Output of a DFT surrogate (not first-principles results):

[ML-r2SCAN+rVV10] Sn4Ir7PtO24 (Cmmm): G-modulus = 99 GPa
[ML-r2SCAN+rVV10 with HSE06 band edges] Pd(001) on B2O3(01−11) (trigonal boria structure): n-type barrier height = 3.62 eV
[ML-r2SCAN+rVV10] amorphous S31Sb43Se26 (remark: a learned potential made the glass): Young modulus = 19.7 GPa
[ML-r2SCAN+rVV10] (010) Mg2BeTe3 surface (No. 9): E_vac − E_VBM = 5.90 eV
[ML-r2SCAN] Ni6ZnGa (No. 123): Drude plasma frequency = 4.93 eV
[ML-r2SCAN+rVV10] Y2Mg2ZnGa11Rh8 (P4/mmm): G-modulus = 58 GPa
[ML-r2SCAN] Pd2AgAu2 (Cmmm), (001) surface: surface energy = 1.29 J/m²
[ML-r2SCAN] (20-1) Ni6Zn5Al surface (No. 12): surface energy = 1.82 J/m²
[ML-r2SCAN] Sc2Al3Cu3Pt3 (P3m1): E_f = -0.82 eV atom⁻¹
[ML-r2SCAN+rVV10] Ca3Cd8Te2S9 (No. 13): effective mass of electrons = 0.224 m_0
[ML-r2SCAN+U] W2NiF7 (P42/mnm): E_f = -2.28 eV atom⁻¹
[ML-r2SCAN] BaNa2Al2H7N (No. 156): hole mass = 1.80 m_0
[ML-r2SCAN+rVV10] glassy Bi–Sb–Se (21 at.% Bi, 7 at.% Sb and 72 at.% Se) (remark: a learned potential made the glass): Young modulus = 18.9 GPa
[ML-r2SCAN] (10-1) Rh6Sn5Zn surface (No. 11): surface energy = 1.40 J/m²
[ML-r2SCAN] BaPd3Si5 (No. 160): Drude plasma frequency = 4.35 eV
[an ML model of the study of a defect (r2SCAN, against HSE06's band edges)] Sc3IrO6 (R-3), interstitial H (remark: further charges may be stable): defect formation energy at mid-gap under the most favorable growth conditions = 2.03 eV
[ML-r2SCAN] glassy SiMgON (29 at.% Si, 7.3 at.% Mg, 60.5 at.% O and 3.2 at.% N) (remark: a learned potential made the glass): predicted band gap including tail states = 4.08 eV
[an ML model of a dielectric-dependent hybrid with spin–orbit coupling] β-In0.25Al0.75GaO3/β-In0.5Al1.5O3 interface, (010) orientation, at the in-plane lattice constant of β-Ga2O3 (remark: this method failed a lab check): CBO (β-Al1.5In0.5O3 − β-Al0.75In0.25GaO3) = 0.30 eV
[ML-r2SCAN+rVV10] Ni(111) in contact with MgB2(10−11) (aluminium diboride type) (remark: this method failed a lab check): work of separation (WoS) = 3.56 J/m²
[ML-r2SCAN+rVV10 with HSE06 band edges] CrB(021) contact to Mg2Si(111) (remark: this method failed a lab check): n-type barrier height = -0.01 eV
[ML-r2SCAN] TiCu2Al/InP(110) Schottky junction: energy per unit interface area = 0.70 J/m²
[an ML model of a dielectric-dependent hybrid with spin–orbit coupling] K0.5Ag0.5NbO3/LaScO3 on YInO3(001) (remark: this method failed a lab check): CBO (LaScO3 − K0.5Ag0.5NbO3) = 3.11 eV
[ML-r2SCAN] C12H10CuN2O8 (P21): electronic contribution to the dielectric constant = 2.98
[ML-r2SCAN+rVV10 with HSE06 band edges] RuGa2(111) covered by YScO3(001): VBO (YScO3 − RuGa2) = -3.63 eV
[ML-r2SCAN] SrMg4S5 (No. 12): electronic contribution to the dielectric constant = 4.85
[ML-r2SCAN] BaNi3P7 (R3m): predicted band-gap energy = 0.00 eV
[ML-r2SCAN with HSE06 band edges] Er5Si3 on Si(111) (remark: this method failed a lab check; 4f levels left out): n-type barrier height = 0.28 eV
[ML-r2SCAN] amorphous Si46Mg24Cu18Ti12 oxide (remark: a learned potential made the glass): static dielectric constant ε_0 = 8.1
[ML-r2SCAN] Ta4Mo3As2 (I4/mmm): bulk modulus K = 130 GPa
[ML-r2SCAN] CaHfN2 (No. 166): total (electronic + ionic) dielectric constant = 61.1
[ML-r2SCAN] Sn2ZrH2F8 (No. 14): effective mass of electrons = 4.4 m_0
[ML-r2SCAN+rVV10 with HSE06 band edges] Pt(100) contact to Cu3NbS4(110) (remark: this method failed a lab check): n-type barrier height = 1.21 eV